Estimated by a model fitted to DFT

ML-HSE06 run on diamond cubic Si in Fd-3m, Bi on Si's site next to interstitial Be finished: binding energy (positive if they attract) (Bi_Si(+1) + Be_i(0) → Bi_Si–Be_i(+1)) = 0.5 eV
ML-predicted HSE06 run on monoclinic ZrO2 in P21/c, substitutional P on the Zr site with an extra F atom between lattice sites as its nearest neighbour finished: association energy for P_Zr(+1) + F_i(-1) → P_Zr–F_i(0) = 0.86 eV
surrogate HSE06 run on zinc-blende AlAs, As vacancy beside Mg substituting for Al finished: binding energy in the neutral charge state = 2.49 eV
estimated HSE06 run on wurtzite GaN in P63mc, extra, interstitial Cr atom beside Zn replacing a Ga atom finished: binding energy for E_F pinned at mid-gap = 1.6 eV
ML-estimated HSE06 run on bulk hexagonal BN, In_B-Zr_B pair finished: binding energy with pair and constituents neutral = 0.68 eV
surrogate HSE06 run on alpha-Al2O3 in R-3c, 1NN complex of a single F interstitial with Zr on the Al sublattice finished: binding energy (positive if they attract) (Zr_Al(+1) + F_i(0) → Zr_Al–F_i(+1)) = 0.56 eV
surrogate HSE06 run on monoclinic HfO2 in P21/c, K on Hf's site next to a vacancy of Hf finished: binding energy of the complex formed via K_Hf(0) + v_Hf(0) → K_Hf–v_Hf(0) = 2.53 eV
surrogate HSE06 run on 4H-SiC, Al on Si's site next to N on C's site finished: charge-conserving binding energy for Al_Si(-1) + N_C(+1) → Al_Si–N_C(0) = 0.96 eV